Task: estimate the ML-DFT (r2SCAN) result for Ba2MgZn3V4 (space group P-4m2).
Answer: lowest bare plasma energy over all polarisations 1.23 eV

Q: What does ML-r²SCAN+rVV10 give for Ra2Sb (space group No. 139)?
A: The lowest bare plasma energy over all polarisations is 0.86 eV.

Q: What does ML-DFT (r2SCAN) give for Al4CaCo4Ta (space group No. 123)?
A: The lowest bare plasma energy over all polarisations is 2.20 eV.

Q: What does ML-DFT (r2SCAN) give for BiCSc3 (space group No. 221)?
A: The lowest bare plasma energy over all polarisations is 3.71 eV.

Q: What does ML-r²SCAN+rVV10 give for ordered Y3GeTe1.5Se0.5 (space group No. 123)?
A: The lowest bare plasma energy over all polarisations is 2.96 eV.

Task: estimate the ML-DFT (r2SCAN) result for As3NNi4Sr2 (space group No. 115).
Answer: lowest bare plasma energy over all polarisations 2.06 eV

Q: What does ML-DFT (r2SCAN) give for AlScZn2 (space group No. 38)?
A: The lowest bare plasma energy over all polarisations is 4.50 eV.

Q: What does ML-DFT (r2SCAN) give for CdPd2Pr2 (space group No. 127)?
A: The lowest bare plasma energy over all polarisations is 3.39 eV.

Task: estimate the ML-DFT (r2SCAN) result for V4Fe2CoGe3Rh6 (space group Pm).
Answer: lowest bare plasma energy over all polarisations 2.00 eV

Task: estimate the ML-DFT (r2SCAN) result for Ca2P3Pd6 (space group No. 189).
Answer: lowest bare plasma energy over all polarisations 2.76 eV

Q: What does ML-DFT (r2SCAN) give for Cl14Ga32Hf2Mg7Nb3Zn21 (space group No. 139)?
A: The lowest bare plasma energy over all polarisations is 0.94 eV.

Q: What does ML-DFT (r2SCAN) give for AuCa2NiSr4 (space group No. 166)?
A: The lowest bare plasma energy over all polarisations is 2.44 eV.

Q: What does ML-DFT (r2SCAN) give for ordered Zr1.5Ti0.5Zn3Ru (space group No. 166)?
A: The lowest bare plasma energy over all polarisations is 2.62 eV.

Task: estimate the ML-DFT (r2SCAN) result for Ca2RhSr (space group P4/mmm).
Answer: lowest bare plasma energy over all polarisations 3.53 eV

Q: What does ML-DFT (r2SCAN) give for ordered Sr0.5Ca0.5Sn (space group No. 51)?
A: The lowest bare plasma energy over all polarisations is 1.81 eV.

Task: estimate the ML-DFT (r2SCAN) result for AuNiZn (space group No. 189).
Answer: lowest bare plasma energy over all polarisations 4.78 eV